# A fitted model's guesses

compound	functional	remark	static dielectric constant
amorphous germanium-silicon-tellurium-selenium (29 at.% Ge, 24 at.% Si, 28 at.% Te and 19 at.% Se)	ML-r²SCAN	a learned potential made the glass	15.6
amorphous Ca₃₀.₃Y₁₆.₁Si₂.₄O₃₄.₈N₁₆.₄	ML-r²SCAN	a learned potential made the glass	17.3
amorphous (Si₀.₇₇Zr₀.₁₃Ge₀.₁)O₂	ML-r²SCAN	a learned potential made the glass	4.94
amorphous tin-silicon (77 at.% Sn and 23 at.% Si)	ML-r²SCAN	a learned potential made the glass	23.0
amorphous Zr₁₁.₄Hf₈.₉Al₈.₅Si₆.₈O₅₉.₂N₅.₂	ML-r²SCAN	a learned potential made the glass	14.8
amorphous Sn70In15Mg15 oxide	ML-r²SCAN	a learned potential made the glass	14.4
amorphous Hf62Al34Ti4 oxide	ML-r²SCAN	a learned potential made the glass	16.1
amorphous Si61B30In9 oxide	ML-r²SCAN	a learned potential made the glass	4.40